Machine-learning estimates, not calculations

β-Ga2O3, interstitial He diffusion, neutral; estimated DFT-HSE06; migration barrier: 0.37 eV
rhombohedral AlLaO3 [R-3c], Y replacing Al adjacent to Zr replacing Al; estimated DFT-HSE06; binding energy (positive if they attract) (between neutral defects): 0.05 eV
hexagonal GaN, C interstitial adjacent to a Ga interstitial; surrogate DFT-HSE06 (remark: shallow levels aren't counted); transition level below conduction band (+2/+1): 1.19 eV
monoclinic ZrO2 [P2_1/c], F replacing O adjacent to Sn replacing Zr; ML-predicted DFT-HSE06; binding energy (positive if they attract) (F_O(+1) + Sn_Zr(-2) → F_O–Sn_Zr(-1)): 0.71 eV
ZnGaInO4 [P2/m], S replacing O adjacent to a Zn-on-Ga antisite defect, long-range-ordered alloy; surrogate DFT-HSE06; binding energy (positive if they attract) (Fermi level at the conduction band's bottom): 0.22 eV
wurtzite ZnO [P6_3mc], Fe replacing Zn adjacent to a Zn-on-O antisite defect; estimated DFT-HSE06; binding energy (positive if they attract) (Fe_Zn(0) + Zn_O(+2) → Fe_Zn–Zn_O(+2)): 1.18 eV
argutite (GeO2), Si replacing O adjacent to a Fe interstitial; ML-DFT-HSE06; binding energy (positive if they attract) (Si_O(0) + Fe_i(+2) → Si_O–Fe_i(+2)): 1.67 eV
diamond cubic Si, vacancy adjacent to a vanadium interstitial; ML-DFT-HSE06 (remark: shallow levels aren't counted); transition level above valence band (0/-1): 0.76 eV
ZB GaAs, Be replacing Ga adjacent to a Na interstitial; surrogate DFT-HSE06; binding energy (positive if they attract) (between neutral defects): 1.69 eV
SiC [P63mc], Be migration by the interstitial mechanism, 4H, charge 0; estimated DFT-r2SCAN; migration barrier: 1.91 eV
zinc-blende InP, interstitial W diffusion, neutral; estimated DFT-HSE06; migration barrier: 1.18 eV
sinoite (Si2N2O), B replacing Si adjacent to Sn replacing Si; surrogate DFT-HSE06; binding energy (positive if they attract) (between neutral defects): 0.42 eV
BAs [F-43m], Mn migration by the vacancy mechanism, zinc-blende, on B's site, paired with a vacancy of B, charge 0; ML-DFT-r2SCAN; migration barrier: 3.54 eV
ordered ferroelectric ZrHfO4, interstitial Ta diffusion, +2 charge state; ML-predicted DFT-r2SCAN; migration barrier: 2.27 eV
zinc-blende SiGe, B replacing Ge adjacent to a Cr interstitial, long-range-ordered alloy; ML-predicted DFT-HSE06; binding energy (positive if they attract) (B_Ge(-1) + Cr_i(+2) → B_Ge–Cr_i(+1)): 0.79 eV
rutile TiO2 [P4_2/mnm], N replacing O adjacent to a H interstitial; ML-DFT-HSE06; binding energy (positive if they attract) (N_O(+7) + H_i(+1) → N_O–H_i(+8)): -0.02 eV